These calculated values have been blurred a little, so none is exact

## 4H-SiC, 1NN complex of B on the Si sublattice with one B atom in place of a host Si atom
approximate HSE06 results
complex binding energy, B_Si(-1) + B_Si(0) → B_Si–B_Si(-1): 0.28 eV

## wurtzite GaN, first-neighbour pair formed by the Li interstitial and substitutional Cd on the Ga site
approximate HSE06 results
binding energy (positive if they attract) (between neutral defects): 3.14 eV

## baddeleyite-type HfO2, Si at a site normally held by Hf adjacent to the Li interstitial
approximate HSE06 results
remark: some electrons of Si_Hf(-2) may be the host's own; some electrons of Li_i(-1) may be the host's own
binding energy (Fermi level at the conduction band's bottom): 1.21 eV